Estimates for ideal, clean interfaces

We ran estimated r2SCAN+rVV10 on Pm-3m ThTe(110) on Pm-3m ZrRh3(110) and found that its work of separation is 4.5 J/m². We ran estimated r2SCAN+rVV10 on Fm-3m Co(110) on Pm-3n V3Sb(100) and found that its work of separation is 4.52 J/m². We ran estimated r2SCAN+rVV10 on Ta₂AlC (0001) on an ErMg (110) substrate and found that its work of separation is 3.49 J/m². We ran estimated r2SCAN+rVV10 on R-3m Y2C(0001) on P3121 IrGe4(0001) and found that its work of separation is 3.22 J/m².